A fitted model's guesses for materials that may not exist (not simulated directly)

crystal	method	remark	work of separation [J/m²]
Fdd2 PtF4(100) on P63/mmc WSe2(0001), fit 2	ML-r2SCAN+rVV10	this method failed a lab check	0.51
Fm-3m TaC(100) on I4/m Hf5Te4(110)	ML-r2SCAN+rVV10	this method failed a lab check	1.26
Dy(10-10) [P63/mmc] on SnS2(0001) [P-3m1]	ML-r2SCAN+rVV10	this method failed a lab check	4.57
Ba4Ta2O9(0001) [P63/m] on InGaN2(100) [Pmc21] [wurtzite (11-20)]	ML-r2SCAN+rVV10	this method failed a lab check	0.91
SrTiO3(100) [Pm-3m] on Si(111) [Fd-3m], fit 3	ML-r2SCAN+rVV10	this method failed a lab check	1.86
AuSn(10-10) [P63/mmc] on Ta2O5(100) [C2/c]	ML-r2SCAN+rVV10	this method failed a lab check	0.45
CuBSe2(101) [I-42d] on KHoS2(0001) [R-3m]	ML-r2SCAN+rVV10	this method failed a lab check	0.34
PtSe2(0001) [P-3m1] on CrN(100) [Fm-3m]	ML-r2SCAN+rVV10	this method failed a lab check	0.87
ScN(100) [Fm-3m] on TaAs2(20-1) [C2/m]	ML-r2SCAN+rVV10	this method failed a lab check	0.90
Pnna BiTaO4(010) on F-43m AlP(110)	ML-r2SCAN+rVV10	this method failed a lab check	0.82
In(101) [I4/mmm] on Si2CN4(100) [Aea2]	ML-r2SCAN+rVV10	this method failed a lab check	0.79
Pnma SrHfO3(001) on Pnma GeS(100)	ML-r2SCAN+rVV10	this method failed a lab check	0.72